Estimates from a network trained on simulations for possibly hypothetical materials (not first-principles results).

RhLu2 (Immm) | ML-DFT (r2SCAN) | reflectivity at 450 nm: 46 %
Zr12Mn3CrIr8 (Cmc2_1) | ML-DFT (r2SCAN) | reflectivity at 450 nm: 50 %
Au3In2Si (P-3m1) | ML-DFT (r2SCAN) | reflectivity at 450 nm: 79 %
Ba3La3Si4Ge8 (I-4m2) | ML-DFT (r2SCAN) | reflectivity at 450 nm: 47 %